ML-r2SCAN+rVV10 with HSE06 band edges gives interstitial Rb in RbBiS2 [R-3m] (remark: further charges may be stable) a transition level above valence band (+1/0) of 2.05 eV.
ML-r2SCAN+rVV10 gives Zr2Ni (110) (I4/mcm)/Pd3Te2 (021) (Cmcm) (remark: this method failed a lab check) a work of separation of 3.81 J/m².
ML-r2SCAN gives Al2Co3Si4Rh3 [P2] a plasma frequency of 2.92 eV.
ML-r2SCAN predicts that a Lu3Sn gate electrode on a-HfSiO4, with 2 interfacial O atoms per nm² (remark: a learned potential made the glass) has a unrelaxed work of separation of 2.87 J/m².